Nb3Mg on amorphous Al2O3
functional: ML-r²SCAN
remark: a learned potential made the glass; this method failed a lab check
gate electrode EWF: 3.47 eV

Pb3Bi on amorphous Al2O3
functional: ML-r²SCAN
remark: a learned potential made the glass; this method failed a lab check
gate electrode EWF: 4.11 eV

crystalline Ta₃ZrC₄ deposited on amorphous Al₂O₃
functional: ML-r²SCAN
remark: a learned potential made the glass; this method failed a lab check
gate electrode EWF: 3.80 eV

AgSn on amorphous HfSiO4
functional: ML-r²SCAN
remark: a learned potential made the glass; this method failed a lab check
gate electrode EWF: 4.37 eV

largely disordered ScW on amorphous Al2O3 with 7 O/nm² between them
functional: ML-r²SCAN
remark: a learned potential made the glass; this method failed a lab check
gate electrode EWF: 3.27 eV

crystalline AlRu deposited on amorphous Al₂O₃, interfacial oxygen 2 nm⁻²
functional: ML-r²SCAN
remark: a learned potential made the glass; this method failed a lab check
gate electrode EWF: 4.48 eV

In₃Ta deposited on amorphous Al₂O₃
functional: ML-r²SCAN
remark: a learned potential made the glass; this method failed a lab check
gate electrode EWF: 4.11 eV

Zr₃Ta deposited on amorphous SiO₂
functional: ML-r²SCAN
remark: a learned potential made the glass; this method failed a lab check
gate electrode EWF: 3.67 eV

VW on amorphous SiO2
functional: ML-r²SCAN
remark: a learned potential made the glass; this method failed a lab check
gate electrode EWF: 4.03 eV

Ga₃Rh deposited on amorphous SiO₂
functional: ML-r²SCAN
remark: a learned potential made the glass; this method failed a lab check
gate electrode EWF: 4.14 eV

Au₃Nb deposited on amorphous Al₂O₃
functional: ML-r²SCAN
remark: a learned potential made the glass; this method failed a lab check
gate electrode EWF: 4.68 eV

crystalline Ta₃V deposited on amorphous HfSiO₄, interfacial oxygen 4.5 nm⁻²
functional: ML-r²SCAN
remark: a learned potential made the glass; this method failed a lab check
gate electrode EWF: 4.29 eV

largely disordered Be₃Ni deposited on amorphous HfO₂
functional: ML-r²SCAN
remark: a learned potential made the glass; this method failed a lab check
gate electrode EWF: 3.71 eV

crystalline WC deposited on amorphous SiO₂
functional: ML-r²SCAN
remark: a learned potential made the glass; this method failed a lab check
gate electrode EWF: 4.24 eV

Re₃Ta deposited on amorphous ZrO₂
functional: ML-r²SCAN
remark: a learned potential made the glass; this method failed a lab check
gate electrode EWF: 4.10 eV

Sc₃Au deposited on amorphous SiO₂
functional: ML-r²SCAN
remark: a learned potential made the glass; this method failed a lab check
gate electrode EWF: 3.37 eV

crystalline AlW deposited on amorphous Al₂O₃
functional: ML-r²SCAN
remark: a learned potential made the glass; this method failed a lab check
gate electrode EWF: 3.88 eV

crystalline Nb₃HfC₄ deposited on amorphous ZrO₂, interfacial oxygen 2 nm⁻²
functional: ML-r²SCAN
remark: a learned potential made the glass; this method failed a lab check
gate electrode EWF: 3.77 eV

crystalline W3Sc on amorphous ZrO2
functional: ML-r²SCAN
remark: a learned potential made the glass; this method failed a lab check
gate electrode EWF: 3.71 eV

Os₃La deposited on amorphous HfO₂
functional: ML-r²SCAN
remark: a learned potential made the glass; this method failed a lab check
gate electrode EWF: 3.48 eV

Lu₃Zr deposited on amorphous Al₂O₃
functional: ML-r²SCAN
remark: a learned potential made the glass; this method failed a lab check
gate electrode EWF: 3.42 eV

PtIr on amorphous ZrO2
functional: ML-r²SCAN
remark: a learned potential made the glass; this method failed a lab check
gate electrode EWF: 4.99 eV

AlIn deposited on amorphous HfSiO₄
functional: ML-r²SCAN
remark: a learned potential made the glass; this method failed a lab check
gate electrode EWF: 4.05 eV

Ti3Mg on amorphous Al2O3 with 7 O/nm² between them
functional: ML-r²SCAN
remark: a learned potential made the glass; this method failed a lab check
gate electrode EWF: 3.36 eV

crystalline Zr₃W deposited on amorphous HfSiO₄
functional: ML-r²SCAN
remark: a learned potential made the glass; this method failed a lab check
gate electrode EWF: 3.92 eV

crystalline RuTa deposited on amorphous HfO₂, interfacial oxygen 7 nm⁻²
functional: ML-r²SCAN
remark: a learned potential made the glass; this method failed a lab check
gate electrode EWF: 4.47 eV

crystalline MoTa deposited on amorphous HfO₂
functional: ML-r²SCAN
remark: a learned potential made the glass; this method failed a lab check
gate electrode EWF: 3.89 eV

largely disordered AgRe deposited on amorphous ZrO₂
functional: ML-r²SCAN
remark: a learned potential made the glass; this method failed a lab check
gate electrode EWF: 4.01 eV

Ta₃Lu deposited on amorphous Al₂O₃, interfacial oxygen 2 nm⁻²
functional: ML-r²SCAN
remark: a learned potential made the glass; this method failed a lab check
gate electrode EWF: 3.58 eV

Cr3Pt on amorphous HfO2
functional: ML-r²SCAN
remark: a learned potential made the glass; this method failed a lab check
gate electrode EWF: 4.13 eV

Ca3Mo on amorphous HfO2
functional: ML-r²SCAN
remark: a learned potential made the glass; this method failed a lab check
gate electrode EWF: 3.25 eV

crystalline Ti3TaC4 on amorphous Al2O3
functional: ML-r²SCAN
remark: a learned potential made the glass; this method failed a lab check
gate electrode EWF: 4.28 eV